formula; space group; functional; remark; result
orthorhombic Ca2AgBiS4(010) surface; #42; ML-RPBE; -; adsorption energy of H by RPBE 0.73 eV
amorphous Ca0.59Si0.41O1.043N0.245; -; ML-r²SCAN with HSE06's shift; "a learned potential made the glass; this method failed a lab check"; estimated Tauc gap 4.87 eV
rhombohedral Ho2InC3(10-17) surface; #166; ML-r2SCAN meta-GGA; -; surface energy 1.02 J/m2
orthorhombic Ba3PtSe2; #71; ML-r²SCAN+rVV10; -; electron effective mass 0.65 m_e
rhombohedral GaAcO3; #155; ML-r2SCAN meta-GGA; -; formation energy -2.92 eV/atom
hexagonal La4MgSi3O13; #173; ML-r2SCAN meta-GGA; -; mean lattice thermal conductivity with one isotope of each element at 300 K by the Boltzmann equation in r2SCAN 1.59 W/(m K)
amorphous As20Se62Sb18; -; ML-r²SCAN+rVV10; a learned potential made the glass; formation energy -0.07 eV/atom
monoclinic Ca5GeBr12; #12; ML-r²SCAN+rVV10; -; formation energy -2.03 eV/atom